A machine-learned model estimated all of the following values to approximate the stated functional; they are not calculations or measurements. Some random noise has been added.

For reference, the ML-HSE06 pair binding energy for the O-on-C substitution next to O on the C sublattice in SiC (F-43m) (remark: all defects neutral) is 0.9 eV.
At the ML-HSE06 level, the pair stabilization energy (energy saved by combining two neutral defects into a neutral complex) for Bi on the As sublattice next to the Al vacancy in zinc-blende AlAs is about 1.37 eV.
For the first-neighbour pair formed by interstitial Na and a single As atom replacing O in SnO2 (P42/mnm) (remark: all defects neutral), the ML-HSE06 binding energy is 1.37 eV.
The ML-HSE06 value of the binding energy (cost of moving the two defects far apart, all species neutral) for a single F atom replacing As in the first coordination shell of interstitial Ta in InGaAs2 (P-4m2) is about 1.8 eV.
System: the As-on-Se substitution adjacent to C occupying one Mo site in monolayer MoSe2 (remark: all defects neutral); functional: ML-HSE06; binding energy: about 1.63 eV.
The ML-HSE06 complex binding energy (sum of the two neutral formation energies minus that of the neutral pair) for the nearest-neighbour pair of substitutional Y on the Sn site and an interstitial Co atom in SnO (P4/nmm) is 0.7 eV.
